Ru₂PrB₂ (Fddd, #70), (111) facet by ML-RPBE → adsorption energy of N by RPBE -0.83 eV
PbInPt₃ (R3̄m, #166) by ML-r2SCAN meta-GGA → energy of formation -0.35 eV per atom
Re(0001) on PbF2(110) (fluorite structure) by ML-r²SCAN+rVV10 (remark: this method failed a lab check) → work of separation 0.77 J/m²
Hf6O5 (C2/m), (10-1) surface by ML-RPBE → adsorption energy of C by RPBE 0.21 eV
a-AsSbTeS (atomic ratio As:Sb:Te:S = 24:32:38:6) by ML-r²SCAN with HSE06's shift (remark: a learned potential made the glass; this method failed a lab check) → predicted Tauc gap 0.63 eV
Pd (Fm3̄m, #225), dilute Si impurity by ML-r2SCAN meta-GGA → heat of solution from its element -1.83 eV
EuTe (Pm-3m) by ML-r²SCAN+rVV10 → plasma frequency 1.21 eV
crystalline Si₃Ti on a-HfO₂ by ML-r2SCAN meta-GGA (remark: a learned potential made the glass; this method failed a lab check) → effective work function 3.83 eV
MgSe(100) with a Fe(110) overlayer by ML-r²SCAN+rVV10 (remark: this method failed a lab check) → work of separation 1.36 J/m²
Mg₃PF₂Cl (Pm, #6) by ML-HSEsol (remark: without LO-TO splitting) → top optical phonon 512 cm⁻¹
Cs2MnGeCl6 (C2/c) by ML-r²SCAN+rVV10 → shear modulus 11.7 GPa
a-SiO₂/a-HfO₂ interface with P–C oxide interlayer (cation ratio 75:25) by ML-r2SCAN meta-GGA (remark: a learned potential made the glass; this method failed a lab check; the HfO2 is largely crystalline) → threshold shift -0.558 V
Ca₃GeTe₄ (C2/m, #12) by ML-r2SCAN meta-GGA → shear modulus 25.9 GPa
amorphous Al52Ca48 oxide by ML-r²SCAN+rVV10 (remark: a learned potential made the glass) → formation energy -3.27 eV/atom
a-Si–B–P–O (22.1 at.% Si, 8.2 at.% B, 3.7 at.% P and 65.9 at.% O) by ML-r2SCAN meta-GGA (remark: a learned potential made the glass) → static dielectric constant 3.78
a-Ti–Hf–O (20 at.% Ti, 13.3 at.% Hf and 66.7 at.% O) by ML-r²SCAN+rVV10 (remark: a learned potential made the glass) → Young's modulus 134 GPa
Rb5Fe2Bi3F18 (P-4m2) by ML-r²SCAN+U → hole mass 41 m_e
BaZnOS (P3m1), (11-20) surface by ML-r²SCAN+rVV10 → ionization potential 4.53 eV
AuTl₃SiO₄ (R3, #146) by ML-r2SCAN meta-GGA → predicted band gap 1.94 eV
Cu₃Au(111) coating on BaSO₄(001) by ML-r²SCAN+rVV10 with HSE06 band edges → electron barrier 4.31 eV
monolayer InSe on Pt(100) by ML-r²SCAN+rVV10 with HSE06 band edges (remark: this method failed a lab check) → electron barrier 0.64 eV
MnW₃ (P4/mmm, #123), (110) facet by ML-r2SCAN meta-GGA → work function 4.82 eV
ordered Ge₀.₅Si₀.₅O₂ (P3₁21, #152), hydrogen interstitial, at the chemical potential limit most favorable to the defect by ML-r²SCAN with HSE06 band edges (remark: further charges may be stable) → formation energy with Fermi level in mid gap 0.91 eV
Pt₈Zn₃MgCa₄O₂₄ (P1̄, #2), (001) facet by ML-r2SCAN meta-GGA → surface energy 1.21 J/m²
a-Mg–Bi–Ta–O (26.7 at.% Mg, 13.1 at.% Bi, 3.9 at.% Ta and 56.2 at.% O) by ML-r2SCAN meta-GGA (remark: a learned potential made the glass) → static dielectric constant 17.3
CH₂ON₄ (P4₁2₁2, #92) by ML-r²SCAN+rVV10 → bulk modulus 15.6 GPa
Mg₄Ca₃Ba₂O₉ (P2₁/m, #11), 300 K by ML-r2SCAN meta-GGA → isotopically pure lattice thermal conductivity 3.3 W/(m K)
crystalline Pt₃IrC₄ on a-Al₂O₃, with 7 O/nm² at the interface by ML-r2SCAN meta-GGA (remark: a learned potential made the glass; this method failed a lab check) → effective work function 5.45 eV
amorphous In39Sn34Ga15Al12 oxide by ML-r2SCAN meta-GGA (remark: a learned potential made the glass) → static dielectric constant 14.3
Sn (I4₁/amd, #141), dilute Nb impurity by ML-r2SCAN meta-GGA → heat of solution from its element 1.62 eV
Be(0001) on MgSiN2(100) (β-NaFeO2 structure) by ML-r²SCAN+rVV10 with HSE06 band edges → electron barrier 3.05 eV
Ta₃Re on a-HfO₂ by ML-r2SCAN meta-GGA (remark: a learned potential made the glass) → unrelaxed work of separation 3.41 J/m²